Surrogate-model predictions

monoclinic Al2 O3 [C2/m], As(i) migration, θ-phase, +1 charge state by surrogate r²SCAN -> migration barrier 0.54 eV
tetragonal O2 Ti1 [P4_2/mnm], Si(i) migration, rutile, +2 charge state by ML-predicted HSE06 -> migration barrier 1.14 eV
hexagonal C1 Si1 [P6_3mc], P(i) migration, 4H, +1 charge state by surrogate r²SCAN -> migration barrier 1.61 eV
HfO2 [Pca21], P migration by the vacancy mechanism, polar orthorhombic, on O's site, paired with a vacancy of O, charge -1 by ML-estimated r²SCAN -> migration barrier 2.89 eV
cubic Si [Fd-3m], Cr(i) migration, diamond-cubic, neutral by ML-predicted HSE06 -> migration barrier 0.96 eV
C [Fd-3m], Te migration by the interstitial mechanism, diamond-cubic, charge +2 by surrogate HSE06 -> migration barrier 5.25 eV
monoclinic O2 Zr1 [P2_1/c], Nb(i) migration, monoclinic, neutral by ML-estimated r²SCAN -> migration barrier 2.6 eV
monoclinic Ga2 O3 [C2/m], Mo(i) migration, β-phase, +6 charge state by surrogate HSE06 -> migration barrier 1.99 eV
trigonal La2 O3 [P-3m1], vacancy-mediated P diffusion on the O sublattice, hexagonal, -1 charge state by surrogate HSE06 -> migration barrier 2.82 eV
hexagonal Al1 N1 [P6_3mc], vacancy-mediated Fe diffusion on the Al sublattice, wurtzite, -4 charge state by surrogate r²SCAN -> migration barrier 2.28 eV
cubic Al1 As1 [F-43m], Zn(i) migration, zinc-blende, +2 charge state by ML-estimated r²SCAN -> migration barrier 0.53 eV